La2In2O7 (space group P21) by ML-r²SCAN (remark: without LO-TO splitting) → highest-frequency Γ mode without LO–TO splitting 745 cm-1
Ti2Sr2AlN3 (space group P6_3/mmc, no. 194), neutral Al vacancy defect (Vac_Al), Al-rich by ML-r²SCAN → formation enthalpy 1.57 eV
Zn2TeS (space group Cm), Al on Zn's site by ML-HSE (remark: further charges may be stable) → (1+/0) thermodynamic transition level above the valence band edge 2.10 eV
C2/m Ga2O3(100) on F-43m ZnS(110) by ML-r2SCAN+rVV10 with HSE06 band edges → valence band step from ZnS to Ga2O3 -1.61 eV
amorphous Si51K36P8B5 oxide by ML-r2SCAN with HSE06's shift (remark: a learned potential made the glass; this method failed a lab check) → predicted Tauc optical gap 6.25 eV
MgS0.125Se0.625Te0.25/Zn0.5Cd0.5Se on InP(110) by ML-HSE06 with spin–orbit coupling (remark: this method failed a lab check) → valence band step from Zn0.5Cd0.5Se to MgS0.125Se0.625Te0.25 -0.18 eV
In6Ga (space group C2/m, no. 12) by ML-r²SCAN → heat of formation 0.04 eV/atom
Al10Zn7SnBi8O34 (space group Cc, no. 9) by ML-r²SCAN → high-frequency dielectric constant ε∞ (r2SCAN) 4.87
Ga3SeTe2 (space group C2/m, no. 12) by ML-HSE06+D3 → predicted energy band gap 1.54 eV
CsNp2O7 (space group Pm, no. 6), (010)-oriented surface by ML-r²SCAN → r²SCAN ΔE_ads(H) -1.40 eV
glassy Bi0.83B0.11Si0.06O1.53 by ML-r2SCAN+rVV10 (remark: a learned potential made the glass) → Young modulus 43.5 GPa
LaScO3/Y0.5Bi0.5ScO3 on SrHfO3(001) by an ML model of a dielectric-dependent hybrid with spin–orbit coupling (remark: this method failed a lab check) → conduction band step from LaScO3 to Y0.5Bi0.5ScO3 -1.23 eV
Cu2CdGeSe2S2 (space group Fmm2, no. 42), In on the Cd site (In_Cd) by ML-r2SCAN with HSE06 band edges (remark: further charges may be stable) → (1+/0) thermodynamic transition level above the valence band edge 1.22 eV
Cu3Mg16O19 (space group P1, no. 1), (010)-oriented surface, from the bulk band edges by ML-HSE → VBM depth below vacuum 5.23 eV
Ca3Fe2O7 (space group P2_1, no. 4), neutral O vacancy defect (Vac_O), O-rich by ML-r²SCAN → formation enthalpy 1.06 eV
LaIrF7 (space group P21/c) by ML-r²SCAN → conduction-band effective mass 31 mₑ